# Learned estimates of DFT results (not calculations)

According to ML-r²SCAN+rVV10 with HSE06 band edges, the S_F defect in cubic NaSr3O3F (space group No. 217) (in the growth that favours it most) (remark: further charges may be stable) has a formation energy (E_F = E_g/2) of 1.2 eV.
According to ML-r²SCAN+rVV10, monoclinic PdHoHfTe3 (space group No. 11) has a formation energy from the elements of -1.1 eV per atom.
At the ML-r²SCAN+rVV10 level, the single-layer tin diselenide/niobium diselenide interface shows a rigid work of separation of 0.3 J m-2.
According to ML-DFT-r2SCAN, tetragonal Ti5Cu8Ga3 (space group No. 123) has a formation energy from the elements of -0.2 eV per atom.
According to ML-HSE06 with spin–orbit coupling, GaSb/In0.1875Al0.3125Ga0.5As on InP(001) (remark: this method failed a lab check) has a conduction band offset ΔE_c (positive if lower in the first layer) of -0.4 eV.
At the ML-DFT-r2SCAN level, the WSi3/a-HfO2 interface, with 7 interfacial O atoms per nm² (remark: a learned potential made the glass) shows an unrelaxed work of adhesion of 2.7 J m-2.
At the ML-DFT-r2SCAN level, the (112) surface of Th2Ga (space group I4/mcm) shows a work function Φ of 3.2 eV.
At the ML-r²SCAN+rVV10 level, Y2AlSb3 (space group C2/m) shows a compression modulus of 62 GPa.
At the ML-r²SCAN+rVV10 level, aluminum(100) [Fm-3m] on top of tin dioxide (110) [P4_2/mnm] (remark: this method failed a lab check) shows a separation work of 2.0 J m-2.
At the ML-DFT-r2SCAN level, orthorhombic Tl2GaF5 (space group No. 63) shows an ε(0) of 18.
According to ML-DFT-r2SCAN, Y2W3O12 (space group R-3c) has a conduction-band effective mass of 2.2 m_0.
According to ML-r²SCAN with HSE06 band edges, the As_Se defect in monoclinic Cu2HgSiSe3S (space group No. 8) (remark: further charges may be stable) has an ε(0/-) − E_v of 0.4 eV.
According to ML-DFT-r2SCAN, Sr3LaZn8 (space group R3m) has a ħω_p of 3.9 eV.
According to ML-r²SCAN with HSE06's shift, amorphous Si50Hf38W12 oxide (remark: a learned potential made the glass; this method failed a lab check) has an estimated optical band gap E_g from the Tauc plot of 4.6 eV.
At the ML-DFT-r2SCAN level, orthorhombic Ti3AuC (space group No. 63) shows a modulus of rigidity of 83 GPa.
At the ML-r²SCAN+rVV10 with HSE06 band edges level, Sb(0001) on BeO(10−10) (wurtzite structure) shows a φ_Bn of 5.5 eV.